Rough figures, taken from calculations and perturbed at random.

Result for migration of the In_Ti–v_Ti pair in hcp titanium (P6_3/mmc), approximate r²SCAN level, top of the highest hop in which the guest moves: about 0.9 eV.
The value we adopt for the approximate HSE top of the highest hop in which the guest moves of migration of the Y_Al–v_Al pair in wurtzite aluminium nitride (P6_3mc, charge state -3) is 0.6 eV.
Based on approximate r²SCAN, the top of the highest hop in which the guest moves for S migration by the vacancy mechanism in Y3Al5O12 (Ia-3d, garnet, on O's site, paired with a vacancy of O, charge +2) is estimated at 1.4 eV.
With the approximate HSE functional, the top of the highest hop in which the guest moves for migration of the Cu_Zn–v_Zn pair in zinc-blende ZnS (F-43m, charge state -3) (remark: The guest and the vacancy have formal charges of one sign, so they may repel, and be kept together only by the definition) works out to about 0.67 eV.
When migration of the S_O–v_O pair in θ-aluminum(III) oxide (C2/m, charge state 0) (remark: At the highest saddle the closed shell isn't the lowest electronic state) is treated with approximate HSE, the top of the highest hop in which the guest moves is about 4.2 eV.
The approximate r²SCAN top of the highest hop in which the guest moves for F migration by the vacancy mechanism in LaAlO3 (R-3c, rhombohedral, on O's site, paired with a vacancy of O, charge +1) (remark: At the highest saddle the closed shell isn't the lowest electronic state) is 3.15 eV.
The entry for Be migration by the vacancy mechanism in ZnS (F-43m, zinc-blende, on Zn's site, paired with a vacancy of Zn, charge -2) records the approximate HSE top of the highest hop in which the guest moves as about 1.19 eV.
